Estimated by a model fitted to DFT

tetragonal CoPt(100) deposited on rhombohedral MgCO3(10-14) by ML-predicted r2SCAN+rVV10 (remark: this method failed a lab check: work of separation) => work of separation 0.62 J/m²
α-Co2Si(100) deposited on polar orthorhombic ZrO2(100) by ML-predicted r2SCAN+rVV10 (remark: this method failed a lab check: work of separation) => work of separation 2.14 J/m²